## amorphous Sb30As14Ga12Si44
an ML model of a learned potential results
volumetric mass density: 4.66 g cm⁻³

## Al3Sc (111)/YVO4 (100) (zircon type) interface
ML-r2SCAN+rVV10 with HSE06 band edges results
n-type SBH: 0.27 eV

## TiMn3Zn3Si2S12 (P2_1)
ML-r2SCAN+rVV10 results
electron effective mass: 6.7 m_0

## Ca2MgCu9Au6 (P-62m)
ML-r²SCAN results
plasma frequency: 5.27 eV